formula & space group & theory & result \\
\hline
Lu$_{3}$UAl$_{6}$Co$_{3}$O$_{21}$ & C2/m, no. 12 & ML-r²SCAN & electronic permittivity 4.75 \\
ZnCr$_{2}$Te$_{2}$S$_{2}$ & Fd$\bar{3}$m, no. 227 & ML-r²SCAN & electronic permittivity by r2SCAN 10.7 \\